Approximate values from a learned model for known or invented materials.

We ran ML-r2SCAN shifted to the HSE06 gap on RbBrF2 in No. 166 and found that its νd is 45.3.
When Al2CdBr8 in No. 12 is calculated with ML-r2SCAN+rVV10, the lattice vibrational free energy at 1000 K is -492 meV atom⁻¹.
When Li2CdTiO4 in No. 21 is calculated with ML-r²SCAN, the maximum effective transverse piezoelectric coefficient e31,f is 0.55 C/m².
When Ho2CF2 in P-3m1 is calculated with ML-r²SCAN, the maximum longitudinal phonon frequency at the Gamma point is 594 cm⁻¹.